Machine-learning estimates, not calculations

Calculations on the Ta_Ga-Clᵢ associate in beta-Ga₂O₃ (C2/m) with estimated DFT-HSE06 yield an association energy for neutral pair from neutral constituents (energy released on pairing) of 1.13 eV.